Estimated by a model fitted to DFT

Calculations on P21/m ZrSe3(001) on I-42d CuAlSe2(110) with surrogate r2SCAN+rVV10 yield a work of separation W_sep of 0.39 J m⁻².
With surrogate r2SCAN+rVV10, we obtain for orthorhombic Pd3Te2(010)/tetragonal BaWO4(001) (remark: this method failed a lab check: work of separation) a work of separation W_sep of 0.56 J m⁻².
Calculations on cubic Ni3Si(111)/hexagonal Ta2GaC(0001) with surrogate r2SCAN+rVV10 yield a work of separation W_sep of 5.27 J m⁻².
With surrogate r2SCAN+rVV10, we obtain for P63/m Nb3Te4(10-10) on P63/mmc Ti2AlC(0001) a work of separation W_sep of 2.45 J m⁻².
With surrogate r2SCAN+rVV10, we obtain for Pm-3m ZrIr3(110) on F-43m CdTe(110) (remark: this method failed a lab check: work of separation) a work of separation W_sep of 2 J m⁻².
With surrogate r2SCAN+rVV10, we obtain for tetragonal Pd4S(001)/orthorhombic BiVO4(010) (remark: this method failed a lab check: work of separation) a work of separation W_sep of 1.27 J m⁻².
With surrogate r2SCAN+rVV10, we obtain for Im-3m Nb(111) on P3121 IrGe4(0001) a work of separation W_sep of 4.2 J m⁻².
Calculations on cubic LuIr2(110)/cubic TiPtGe(110) with surrogate r2SCAN+rVV10 (remark: this method failed a lab check: work of separation) yield a work of separation W_sep of 4.06 J m⁻².